Surrogate-model predictions

{"formula": "CdTe", "case": "mobile interstitial N, q = 0, zinc-blende", "xc": "surrogate r2SCAN", "kinetic barrier to long-range diffusion [eV]": 0.85}
{"formula": "Y3Al5O12", "sg": "Ia-3d", "case": "+1 state of interstitial Sb, garnet", "xc": "ML-estimated r2SCAN", "migration barrier [eV]": 0.66}
{"formula": "rutile GeO2", "case": "Ga_int carrying total charge +1", "xc": "ML-predicted r2SCAN", "long-range migration barrier [eV]": 0.66}
{"formula": "TiO2", "case": "Cr atom at an interstitial site carrying total charge +1, rutile", "xc": "estimated r2SCAN", "energy barrier for diffusion (excluding formation) [eV]": 1.3}